Within ML-r2SCAN meta-GGA, Sc as a dilute alloying solute in fcc Pt is found to have a solution energy relative to the elemental solute of -4.37 eV.
Ga0.25In0.75As/AlSb0.625As0.375, pseudomorphic on InP(110) was studied in ML-HSE06+SOC (remark: this method failed a lab check), where its VBM of In0.75Ga0.25As relative to AlAs0.375Sb0.625 equals -0.05 eV.